Output of a DFT surrogate for materials that may not exist (not first-principles results).

Within ML-DFT-PBEsol, the (201) surface plane of cubic AgGaNb6 [Pm-3] is found to have a work function of 4.2 eV.
hexagonal CuMg4Ni [P6222] was studied in ML-DFT-r2SCAN, where its formation energy equals -0.1 eV per atom.